Estimated by a model fitted to DFT

Ag3AsS3(11-20) (R3c) on an InP(100) (F-43m) substrate by ML-r2SCAN+rVV10 -> work per unit area to separate the interface into two free surfaces 1.19 J/m^2
P42/mnm TaO2(101) on I4/mcm Ta2Ni(211) by ML-r2SCAN+rVV10 -> work per unit area to separate the interface into two free surfaces 3.22 J/m^2
P-3m1 Ni2In3(10-10) on Pm-3m ErMg(100) by ML-r2SCAN+rVV10 -> work per unit area to separate the interface into two free surfaces 2.87 J/m^2
Nb5N6(0001) (P63/mcm) on a Li2Te(111) (Fm-3m) substrate by ML-r2SCAN+rVV10 (remark: this method failed a lab check: work of separation) -> work per unit area to separate the interface into two free surfaces 1.74 J/m^2
CuAl2(101) (I4/mcm) on a NiO(100) (Fm-3m) substrate by ML-r2SCAN+rVV10 (remark: this method failed a lab check: work of separation) -> work per unit area to separate the interface into two free surfaces 1.21 J/m^2
Ru(10-10) (P63/mmc) on a K2S(111) (Fm-3m) substrate by ML-r2SCAN+rVV10 (remark: this method failed a lab check: work of separation) -> work per unit area to separate the interface into two free surfaces 0.87 J/m^2
Ni2In3(0001) (P-3m1) on a BaMg2As2(0001) (P-3m1) substrate by ML-r2SCAN+rVV10 (remark: this method failed a lab check: work of separation) -> work per unit area to separate the interface into two free surfaces 1.72 J/m^2
Nb3Se4(10-10) (P63/m) on an AgCl(100) (Fm-3m) substrate by ML-r2SCAN+rVV10 (remark: this method failed a lab check: work of separation) -> work per unit area to separate the interface into two free surfaces 1.03 J/m^2
Pm-3m LaPd3(111) on Pm-3m LaPb3(111) by ML-r2SCAN+rVV10 -> work per unit area to separate the interface into two free surfaces 1.82 J/m^2
CuZn(110)/CaCO3(10−14) by ML-r2SCAN+rVV10 (remark: this method failed a lab check: a work of adhesion's change between two substrates) -> reversible work per unit area to separate the interface into two free surfaces 0.57 J/m^2
BN(100) (F-43m) on a BaNiF6(10-10) (R-3m) substrate by ML-r2SCAN+rVV10 -> work per unit area to separate the interface into two free surfaces 2.85 J/m^2
PtTe2(0001) (P-3m1) on a FeCo(110) (Pm-3m) substrate by ML-r2SCAN+rVV10 -> work per unit area to separate the interface into two free surfaces 1.91 J/m^2
NbSb2(001) (C2/m) on a LiCl(100) (Fm-3m) substrate by ML-r2SCAN+rVV10 (remark: this method failed a lab check: work of separation) -> work per unit area to separate the interface into two free surfaces 0.69 J/m^2
Pb(001)/α-cristobalite-structured SiO2(101) by ML-r2SCAN+rVV10 (remark: this method failed a lab check: a work of adhesion's change between two substrates) -> reversible work per unit area to separate the interface into two free surfaces 0.22 J/m^2
ZnGa2O4(100) (Fd-3m) on an AgBr(100) (Fm-3m) substrate by ML-r2SCAN+rVV10 -> work per unit area to separate the interface into two free surfaces 0.8 J/m^2
Ibam V6Si5(110) on R3c LiTaO3(11-20) by ML-r2SCAN+rVV10 (remark: this method failed a lab check: work of separation) -> work per unit area to separate the interface into two free surfaces 1.78 J/m^2